Estimates for ideal, clean interfaces

Al(111) (Fm-3m)/SrHg(111) (Pm-3m) interface by ML-r²SCAN+rVV10 -> work of separation per unit area 1.45 J/m^2